- Fe5 Ni4 (I4/mmm): ML-r²SCAN plasma frequency 6.29 eV
- Y4RuZn3 (P4/mmm): ML-r²SCAN plasma frequency 3.93 eV
- Ba3 W1 (Cmmm): ML-r2SCAN+rVV10 plasma frequency 2.21 eV
- ZnCr2Fe6Co8Sn3 (R3m): ML-r²SCAN plasma frequency 3.28 eV
- Al4 Fe1 Ru2 Si1 (P4/mmm): ML-r²SCAN plasma frequency 3.87 eV
- In1 Ti1 Zn1 Zr1 (P4mm): ML-r²SCAN plasma frequency 3.51 eV
- Ni4Ge3P9 (R-3): ML-r²SCAN plasma frequency 2.12 eV
- ordered Mn₄GeSb₀.₇₅P₂.₂₅ (R3̄m): ML-r²SCAN plasma frequency 2.11 eV
- Zr5FeGa4 (P4/mmm): ML-r²SCAN plasma frequency 3.18 eV
- Co2 Ge2 N1 Sr1 (F4̄3m): ML-r²SCAN plasma frequency 2.78 eV
- NiTiSnSe3 (P21/m): ML-r2SCAN+rVV10 plasma frequency 0.71 eV
- Si3 Ti2 Zn1 (Cmmm): ML-r²SCAN plasma frequency 3.98 eV
- Rh1 Si1 Te4 (P2₁/c): ML-r²SCAN plasma frequency 2.39 eV
- Nb2 Ti2 Zr1 (P2/c): ML-r²SCAN plasma frequency 2.85 eV
- N1 Re1 Ta1 Ti1 (P4/mbm): ML-r2SCAN+rVV10, from the Fermi surface mean plasma frequency 5.16 eV
- Ru4 Sn3 Zn1 (I4/mmm): ML-r²SCAN plasma frequency 5.45 eV